Estimates, from a fitted model

Columns: ML-estimated band gap [electron-volts]; ML-estimated atomic volume [Å^3]; ML-estimated ion-clamped dielectric constant; ML-estimated enthalpy of formation [eV atom⁻¹]
beryllium zinc oxide Be₀.₆₃Zn₀.₃₇O is 6.01 8.5 3.1 -2.63
Mn4Cd2Si3Se12 is 2.28 24 6.6 -0.71
aluminum gallium nitride Al₀.₂₂Ga₀.₇₈N is 3.86 11.2 4.8 -0.94
Pb0.92Ba0.08Se is 0.36 29 21 -0.61
TmHO₂ is 5.66 10.6 3.5 -2.92
lanthanum iron oxide La₃Fe₅O₁₂ is 2.02 12.9 4.9 -2.56
europium bromide EuBr [Cmcm] is 1.70 34 4.9 -1.89
sodium gallium selenide Na₂Ga₁₂Se₁₉ is 2.53 25 6.1 -0.84
CdS₀.₂Te₀.₈ [P6₃mc] is 1.48 32 6.8 -0.55
Cd₀.₀₅In₀.₉₅Te₀.₀₆As₀.₉₄ is 0.56 28 12 -0.28
Sc2Re6Mo3O33 is 3.15 16.2 3.8 -1.98
lithium magnesium hydride Li₃MgH₅ [P4/ncc] is 4.95 9.5 3.4 -0.36
thallium copper oxide TlCuO is 1.37 18.5 7.8 -0.59
Na3Y2Sc3Se9 is 1.98 24 6.3 -1.87
Gd2Cu0.96Ba0.04O4 [I4/mmm] is 1.51 12.9 5.8 -2.97
silver copper sulfide Ag₁.₈₄Cu₀.₁₅S is 1.13 19.2 8 -0.12